Estimated by a model fitted to DFT

P21/m TaSe3(001) on Fm-3m LaH2(111) / estimated r²SCAN+rVV10 / work of interfacial separation 1.9 J m⁻²
Fm-3m Cu(100) on Pm-3m NdB6(111) / estimated r²SCAN+rVV10 / work of interfacial separation 2.3 J m⁻²
Fm-3m Co2MnSn(100) on I41/amd Sn(101) / estimated r²SCAN+rVV10 / work of interfacial separation 3 J m⁻²
P63/mmc PtSn(10-10) on P4/mmm MnPt(110) / estimated r²SCAN+rVV10 / work of interfacial separation 2.4 J m⁻²
fcc Co(100) on top of tetragonal W₅Si₃(100) / estimated r²SCAN+rVV10 / work of interfacial separation 3.2 J m⁻²
tetragonal Mo₂B(211) on top of cubic NaBr(100) / estimated r²SCAN+rVV10 (remark: this method failed a lab check: work of separation) / work of interfacial separation 0.7 J m⁻²
trigonal Ti₃O(0001) on top of trigonal MgBe₂N₂(0001) / estimated r²SCAN+rVV10 (remark: this method failed a lab check: work of separation) / work of interfacial separation 2.9 J m⁻²
CsCl-type TbZn(111) on top of tetragonal NbPd₃(101) / estimated r²SCAN+rVV10 / work of interfacial separation 3.8 J m⁻²